Estimates for ideal, clean interfaces

NiSi2 (110) with a Co (0001) overlayer
functional: estimated r2SCAN+rVV10
remark: this method has passed no lab check, and failed one on pairs that react
work of separation (WoS): 4.07 J/m²

orthorhombic SrGa2Te4 (010) on a rhombohedral NaLuS2 (0001) substrate
functional: estimated r2SCAN+rVV10
work of interfacial separation: 0.81 J/m²

1:2 ordered perovskite Ba3MgNb2O9 (10-12) on a cubic KZnF3 (110) substrate
functional: estimated r2SCAN+rVV10
work of interfacial separation: 2.21 J/m²

cubic BP (110) on a hexagonal NaO (10-10) substrate
functional: estimated r2SCAN+rVV10
work of interfacial separation: 1.35 J/m²

polar orthorhombic hafnia-structured ZrO2 (110) with a Ta (110) overlayer
functional: estimated r2SCAN+rVV10
remark: this method failed a lab check: a work of adhesion's change between two substrates
work of separation (WoS): 2.38 J/m²

Pm-3m NbIr3(110) on Fd-3m ZrW2(110)
functional: estimated r2SCAN+rVV10
work of interfacial separation: 6.87 J/m²

Y(0001) on BeAl2O4(100) (olivine structure)
functional: estimated r2SCAN+rVV10
remark: this method failed a lab check: a work of adhesion's change between two substrates
work of separation (WoS): 2.48 J/m²

hexagonal Mg (10-11) on a cubic Laves phase NdMg2 (111) substrate
functional: estimated r2SCAN+rVV10
work of interfacial separation: 1.64 J/m²

hexagonal Cr2AlC (0001) on a L12 ScRh3 (111) substrate
functional: estimated r2SCAN+rVV10
work of interfacial separation: 5.39 J/m²

FeB-type ZrGe (001) on a trigonal SrMg2Sb2 (0001) substrate
functional: estimated r2SCAN+rVV10
remark: this method failed a lab check: work of separation
work of interfacial separation: 1.25 J/m²

orthorhombic CoB (210) on a fluorite-type PtIn2 (111) substrate
functional: estimated r2SCAN+rVV10
work of interfacial separation: 2.14 J/m²

Fm-3m NaBr(110) on Pnma LaInO3(100)
functional: estimated r2SCAN+rVV10
work of interfacial separation: 0.91 J/m²

Pm-3m ZrRh3(100) on R-3m KErTe2(0001)
functional: estimated r2SCAN+rVV10
remark: this method failed a lab check: work of separation
work of interfacial separation: 0.51 J/m²

tetragonal Hf5Te4 (110) on an InSe (0001) (P63/mmc) substrate
functional: estimated r2SCAN+rVV10
remark: this method failed a lab check: work of separation
work of interfacial separation: 0.53 J/m²

face-centered cubic Al (110) on an α-NaFeO2-type KBiS2 (10-14) substrate
functional: estimated r2SCAN+rVV10
remark: this method failed a lab check: work of separation
work of interfacial separation: 0.85 J/m²

cubic Mo3Si (100) on a hexagonal Hf (10-11) substrate
functional: estimated r2SCAN+rVV10
work of interfacial separation: 4.38 J/m²